Estimated by a model fitted to DFT

According to estimated r²SCAN+rVV10, BeTe (100) deposited on Bi2TeO5 (100) has an ideal work of separation of 1.03 J m⁻².
According to estimated r²SCAN+rVV10, Ni3Ge (100) deposited on CrSb (0001) has an ideal work of separation of 3.34 J m⁻².
At the estimated r²SCAN+rVV10 level, Fd-3m ZrW2(111) on Pm-3m ZrIr3(111) shows an ideal work of separation of 5.86 J m⁻².
At the estimated r²SCAN+rVV10 level, hexagonal CdSe (0001)A deposited on Sb2Te3 (0001) shows an ideal work of separation of 0.26 J m⁻².
At the estimated r²SCAN+rVV10 level, ScAl3 (100) deposited on SnF3 (100) (remark: this method failed a lab check: work of separation) shows an ideal work of separation of 1.43 J m⁻².
At the estimated r²SCAN+rVV10 level, the Sr (001)/MgCO3 (10−14) interface (remark: this method failed a lab check: a work of adhesion's change between two substrates) shows an ideal work of separation of 0.63 J m⁻².
According to estimated r²SCAN+rVV10, SiO2 (110) [I-42d] deposited on Ca2V2O7 (101) has an ideal work of separation of 1.65 J m⁻².
According to estimated r²SCAN+rVV10, MoSi2 (101) deposited on PdP2O6 (010) (remark: this method failed a lab check: work of separation) has an ideal work of separation of 1.3 J m⁻².
At the estimated r²SCAN+rVV10 level, LaGa2 (10-11) deposited on WB (001) shows an ideal work of separation of 2.57 J m⁻².
According to estimated r²SCAN+rVV10, Ta (110) deposited on SrSb2O6 (11-20) (remark: this method failed a lab check: work of separation) has an ideal work of separation of 4.36 J m⁻².
According to estimated r²SCAN+rVV10, P63/mcm Y5Si3(0001) on F-43m BN(111)A (remark: this method failed a lab check: work of separation) has an ideal work of separation of 2.58 J m⁻².
According to estimated r²SCAN+rVV10, CaZrO3 (100) deposited on LaOF (100) has an ideal work of separation of 1.14 J m⁻².
According to estimated r²SCAN+rVV10, NiSi2 (111) deposited on rhombohedral MoS2 (0001) (remark: this method failed a lab check: work of separation) has an ideal work of separation of 0.37 J m⁻².
At the estimated r²SCAN+rVV10 level, Pt (100) deposited on ZnSe (110) (remark: this method failed a lab check: work of separation) shows an ideal work of separation of 2.12 J m⁻².
According to estimated r²SCAN+rVV10, β-W (100) deposited on LaRu2 (100) has an ideal work of separation of 4.6 J m⁻².
At the estimated r²SCAN+rVV10 level, Ho (0001) deposited on HfGeO4 (112) (remark: this method failed a lab check: work of separation) shows an ideal work of separation of 3.29 J m⁻².
At the estimated r²SCAN+rVV10 level, HfMo2 (110) deposited on Pt (110) shows an ideal work of separation of 5.76 J m⁻².
At the estimated r²SCAN+rVV10 level, WC (10-11) deposited on NaCl (110) (remark: this method failed a lab check: work of separation) shows an ideal work of separation of 0.73 J m⁻².
At the estimated r²SCAN+rVV10 level, ZnPtF6 (01-12) deposited on Ba2PbO4 (110) shows an ideal work of separation of 1.12 J m⁻².
According to estimated r²SCAN+rVV10, Fd-3m HfMo2(100) on I41md TaAs(001) has an ideal work of separation of 5 J m⁻².
At the estimated r²SCAN+rVV10 level, Bi (0001) deposited on PbBr2 (001) (remark: this method failed a lab check: work of separation) shows an ideal work of separation of 0.33 J m⁻².
At the estimated r²SCAN+rVV10 level, Mo2GaC (10-12) deposited on Ti2O (01-11) shows an ideal work of separation of 3.4 J m⁻².
At the estimated r²SCAN+rVV10 level, Fm-3m VN(100) on P212121 BeO2H2(011) (remark: this method failed a lab check: work of separation) shows an ideal work of separation of 0.5 J m⁻².
At the estimated r²SCAN+rVV10 level, Ni (110) deposited on NaMgAs (001) (remark: this method failed a lab check: work of separation) shows an ideal work of separation of 0.89 J m⁻².